# Properties predicted by machine learning for possibly hypothetical materials (not first-principles results)

With ML-r2SCAN, we obtain for the Co6Fe8MnSc5 (0001) surface in P-6m2 a r²SCAN adsorption energy of O of -2.26 eV.
With ML-r2SCAN, we obtain for Zn2Au4Sn5 in C2/m a shear modulus μ of 18.4 GPa.
With ML-r²SCAN+U, we obtain for CrZr2Y6 in P-1 an estimated band gap of 0.00 eV.
Calculations on UK2RbCl6 in R3 with ML-r²SCAN+U yield a formation energy of -2.25 eV/atom.